Formula	Symmetry	System	Method	Isochoric heat capacity [MJ/(m³ K)]
Ca3Ga3Ge2SbO14	P321	T/K = 300	ML-DFT (r2SCAN)	2.46
CsRbLi2Ru2F12	P3m1	T/K = 300	ML-DFT (r2SCAN)	2.26
Al4SnSi2O9F6	Cmcm	T/K = 300	ML-DFT (r2SCAN)	2.59
TiTa(VO4)3	I4/m	T/K = 300	ML-DFT (r2SCAN)	2.17